Estimates, from a fitted model

# ML-estimated volume per atom [Å³]; ML-estimated Debye temperature θ_D [K]; ML-estimated thermal conductivity [W/(m K)]; ML-estimated heat of formation [eV/atom]
Bi2PbO4 is 18.02 186 1.38 -1.21
Ba$_{4}$Sm$_{4}$Cu$_{3}$PtO$_{15}$ is 14.56 350 1.68 -2.64
Gd$_{5}$Sb$_{3}$H is 25.5 225 1.70 -1.13
Ag$_{2}$Pr$_{0.27}$La$_{8.73}$Pd$_{14}$ is 21.4 194 11.6 -0.80
SrPdMg is 25.0 222 36.4 -0.52
Zr4.85Li0.15Si3 (P63/mcm) is 18.93 428 13.5 -0.90
AgZnTeO$_{6}$ is 11.84 356 4.38 -0.88
Mg2AgInTe4 is 32.6 176 1.38 -0.64
N$_{12}$H$_{13}$ is 8.82 310 4.34 0.13
CsLa$_{5}$C$_{2}$Cl$_{10}$ is 27.9 210 0.94 -2.29
Ca4LuB3O10 is 12.31 495 2.57 -3.29
Rb3InCo2Te6 is 34.8 141 0.70 -0.64
CaLiInF6 is 12.98 376 3.28 -3.36
NaO$_{6}$RbV$_{2}$ is 15.88 308 1.69 -2.42
EuMnPBr (P4/nmm) is 25.1 217 2.46 -1.41
Dy$_{3}$Sn$_{3}$Br$_{7}$ is 32.4 154 0.91 -1.58
K$_{2}$BeS$_{2}$ is 24.0 290 1.90 -1.36
MgSi7 is 18.69 561 13.9 -0.01
Sr$_{2}$CO$_{3}$F$_{2}$ is 13.31 372 1.91 -3.13
H7CrSI3O4 (P21/c) is 16.43 193 1.31 -0.91
CsPbBr2.84Cl0.16 is 38.7 121 0.250 -1.43
K4Ge2Te5 is 37.0 154 0.74 -0.81
V$_{2}$H$_{5}$C$_{3}$Cl$_{2}$O$_{2}$F$_{5}$ is 12.78 271 2.45 -1.49
Sr4SmB3O10 is 13.83 406 1.43 -3.24